Rough figures, taken from calculations and perturbed at random

Q: What does approximate HSE06 give for a selenium substitutional on sulfur next to a nitrogen substitutional on sulfur in 2H-molybdenum disulphide?
A: The pair binding energy (energy released on pairing) for neutral defects is 0.28 eV.

Q: What does approximate HSE06 give for a tantalum substitutional on hafnium next to a sulfur substitutional on oxygen in monoclinic hafnia (P2₁/c, no. 14) (remark: a level of S_O–Ta_Hf may be missing)?
A: The pair binding energy (energy released on pairing) for neutral defects is 0.7 eV.

Q: What does approximate HSE06 give for C on Si's site next to interstitial N in 4H-SiC (P63mc) (remark: C_Si–N_i(+2) can rearrange into a lower defect; the host may rearrange around C_Si–N_i(+2); C_Si–N_i can rearrange into a lower defect; N_i can rearrange into a lower defect)?
A: The pair binding energy (energy released on pairing) for C_Si⁰ + Nᵢ²⁺ ⇌ (C_Si–Nᵢ)²⁺ is 3.38 eV.

Task: estimate the approximate HSE06 result for a magnesium substitutional on aluminum next to a fluorine substitutional on oxygen in corundum (aluminum oxide).
Answer: pair binding energy (energy released on pairing) for F_O⁺ + Mg_Al⁰ ⇌ (F_O–Mg_Al)⁺ 0 eV